Properties predicted by machine learning for real and hypothetical materials

non-crystalline hafnium aluminum oxide (Al/(Hf+Al) = 0.22) by ML-r2SCAN+rVV10 (remark: a learned potential made the glass) -> Young's modulus of elasticity 154 GPa
monoclinic In7GaTe8S4 (P2/c), temperature: 300 by ML-r2SCAN+rVV10 -> lattice contribution to the thermal conductivity at 300 K (directional average, single isotope per element, r2SCAN + BTE) 0.78 W/mK
CuIn2PS2 (I-4m2), Ni on Cu's site, in the growth that favours it most by ML-r2SCAN with HSE06 band edges (remark: further charges may be stable) -> defect formation energy E^f for a mid-gap Fermi level 0.53 eV
monolayer InSe on Re(0001) by ML-r2SCAN+rVV10 -> unrelaxed work of separation W_sep 2.33 J/m^2